# Properties predicted by machine learning for real and hypothetical materials

Calculations on a substitutional Fe impurity at the Al site in hexagonal tungsten bronze-type AlF3 with ML-r2SCAN with HSE06 band edges (remark: further charges may be stable) yield a charge-state transition level (-/0) referenced to the VBM of 6.74 eV.

Calculations on VB2 on BeTe(001) with ML-DFT (r2SCAN) yield a specific interface energy γi of 1.94 J/m2.